Within ML-r2SCAN, Lu3Co11B4 (P6/mmm) is found to have an estimated energy band gap of 0.0 eV.
B2O3-SiO2 glass (molar ratio 65.3:34.7) was studied in ML-r²SCAN+rVV10 (remark: a learned potential made the glass), where its ρ equals 2.0 g/cc.
amorphous Si53Al20Co16B11 oxide was studied in ML-r²SCAN with HSE06's shift (remark: a learned potential made the glass; this method failed a lab check), where its estimated Tauc band gap equals 4.9 eV.
ZnAg5Pd6 (113) (P2/m) was studied in ML-r2SCAN, where its workfunction equals 4.8 eV.
Within ML-HSE06 + SOC, Zn0.1875Cd0.8125Se/In0.375Ga0.625As, pseudomorphic on InAs(001) (remark: this method failed a lab check) is found to have a ΔEv (Zn0.1875Cd0.8125Se relative to In0.375Ga0.625As) of -0.9 eV.
Within ML-r²SCAN+rVV10, Te60Ge20In13Sb7 glass (remark: a learned potential made the glass) is found to have a ρ of 5.7 g/cc.
the PdGa/InGaAs2 (001) interface was studied in ML-r²SCAN with HSE06 band edges (remark: this method failed a lab check), where its n-type Schottky barrier equals 0.1 eV.
Within an ML model of a dielectric-dependent hybrid + SOC, CaHf0.25Ti0.75O3/AgTaO3 on SrTiO3(001) (remark: this method failed a lab check) is found to have a ΔEc (AgTaO3 relative to CaHf0.25Ti0.75O3) of -0.1 eV.
Se_i in Nb2Sr4Se9 (P6_3/m) (in the growth that favours it most) was studied in ML-r²SCAN with HSE06 band edges (remark: further charges may be stable), where its defect formation energy E^f for a mid-gap Fermi level equals 0.6 eV.
Within ML-r²SCAN+rVV10 with HSE06 band edges, Bi2Te2Se (0001) covered by Au (110) (remark: this method failed a lab check) is found to have an n-type Schottky barrier of -0.7 eV.
Within ML-HSE06, Si3As2S3 (P1) is found to have an electronic contribution to the dielectric constant of 6.7.
Within ML-r²SCAN+rVV10, bilayer AlTe (remark: this method failed a lab check) is found to have a work of separation W_sep of 0.21 J/m^2.